Estimates from a network trained on simulations.

Compound & Functional & Remark & Hole Schottky barrier [eV] \\
\hline
P6$_{3}$/mmc Ti$_{2}$GaC(0001)/F-43m CdSe(110) Schottky contact & ML-r2SCAN+rVV10 with HSE06 band edges & this method failed a lab check & 1.81 \\